Estimates from a network trained on simulations for possibly hypothetical materials:

tetragonal RbTiF4(001) slab in P4/nmm, from the bulk band edges / ML-HSE / valence band maximum below the vacuum level 3.5 eV